ML estimates for known or invented materials (not simulated directly):

ML-r²SCAN gives YSc3Zn6In10 [Ibam, no. 72] a hyperbolic bandwidth of 0.000 eV.